Values estimated by a neural network for materials that may not exist

* Y3NbO6 (space group R-3): ML-r2SCAN+U and HSE06 static dielectric constant 13.8
* Co2Fe4O9 (space group P-3c1): ML-DFT (r2SCAN) static dielectric constant 19.2
* Eu2AlGa6B7O24 (space group I-42m): ML-r2SCAN and HSE06 static dielectric constant 11.6
* BaSrMgTeO6 (space group P4/nmm): ML-DFT (r2SCAN) static dielectric constant 15.2
* Cu2BeGeS4 (space group I-4): ML-DFT (r2SCAN) static dielectric constant 9.7
* Ba6GeNb4O18 (space group R-3m): ML-DFT (r2SCAN) static dielectric constant 35.2
* CdB4Sb4Se (space group R3m): ML-r2SCAN and r2SCAN+rVV10 static dielectric constant 12.5
* LuAlO3 (space group R-3c): ML-hybrid DFT (HSE06) static dielectric constant 26.0
* double perovskite Ca2SbInO6: ML-DFT (r2SCAN) static dielectric constant 15.5
* Bi2TeSeCl2 (space group P1): ML-r2SCAN and r2SCAN+rVV10 static dielectric constant 28.3
* SrWOF4 (space group Pbcm): ML-r2SCAN+U and HSE06 static dielectric constant 9.0
* NaAl2Hf2NbO10 (space group Amm2): ML-DFT (r2SCAN) static dielectric constant 15.0
* ZrTiSnO6 (space group Pna21): ML-DFT (r2SCAN) static dielectric constant 28.1
* CdTa(BF4)F6 (space group P21/c): ML-DFT (r2SCAN) static dielectric constant 5.30
* Ca3Re8Si4O24 (space group P21/m): ML-r2SCAN+U and HSE06 static dielectric constant 12.9
* CdCrO4 (space group Cmcm): ML-DFT (r2SCAN) static dielectric constant 8.3